Crystal  Space group  Method  Shear modulus [GPa]
Ge1 Ir1 Mn2  #123  ML-r2SCAN  72
B6 S1 Sr1  #123  ML-r2SCAN  105